Estimates, from a fitted model

# ML-estimated modulus of compression [gigapascals]; ML-estimated atomic volume [Å³ per atom]
In3N4, 144, 14.07
Te3GdFe, 44.0, 26.7
Be1.4Al0.6, 106, 10.64
Ru2As, 219, 14.13
Ta0.78BW0.22, 317, 10.95
V0.9312I0.0388Sb2, 82, 20.8
ClN3, 7.1, 18.49
VPO, 178, 11.61
In0.1Ni0.9, 173, 11.77
Ni0.99Cu0.01Si (Pnma, #62), 166, 12.08
GeSb, 40.8, 26.3
MgNdO2, 134, 12.90
OMo2, 271, 12.32
Mg0.71Fe0.29O, 159, 9.65
Pb7Ni2Ba3, 40.9, 29.7
Ca3B2 (P4/mbm, #127), 45.6, 24.0
Ca2SnP2Pb3O12, 77, 14.19
Bi2Se1.9Te1.1 (R-3m, #166), 41.8, 30.3
N2H8OsCl6, 14.9, 14.11
Sm4AsPRu4O19, 143, 12.65
Mo3Sb5.62Se1.38, 113, 21.7
AgCl0.97Br0.03, 43.1, 21.6
LiSc0.99Cr0.01SiO4, 129, 10.65
ErEu3TeI7, 21.3, 40.2
GdPd1.8Pt1.2B0.35, 156, 16.63
Rb2ZrCu3F12, 32.4, 15.35
GaHf3NO, 202, 14.20
BiFeZr2Te2O11, 76, 14.15
AlK3H6, 22.1, 15.42
BaKF3, 40.1, 20.4
Cr2PtAu6, 153, 16.22
Ni3V1.6Nb0.4O8, 138, 10.84